We used a machine-learned model to estimate what the named method would give for every value below; these are not calculations or measurements. Some random noise has been added.

Next is Li at an interstitial site immediately neighbouring substitutional S on the Ge site in SiGe (F-43m), where ML-predicted HSE06 puts the pair binding energy (energy of the isolated neutral defects minus that of the neutral pair) at 0.60 eV.
The predicted neutral complex binding energy for the nearest-neighbour pair of the Fe interstitial and a single Ta atom replacing Ge in germanium, using ML-predicted HSE06, is 2.2 eV.
ML-predicted r2SCAN segregation energy per atom (most stable interface position minus a position inside the semiconductor) for interstitial Ru at the Ni3Sb/Si(001) interface (remark: an idealized interface): -2.4 eV.
Note that the ML-predicted r2SCAN+rVV10 relaxed film-substrate work of separation for the Ta(110)/YOF(0001) (rhombohedral oxyfluoride structure) junction incorporating 0.62 ML of N (remark: this method failed a lab check: a work of adhesion's change between two substrates) is about 0.5 J/m².
For the dopant segregation energy (positive if the dopant prefers the semiconductor interior to every interface site) for the Yb (fcc)/Si(110) interface with an interstitial Pd atom (remark: an idealized interface), the ML-predicted r2SCAN value is about -2.5 eV.
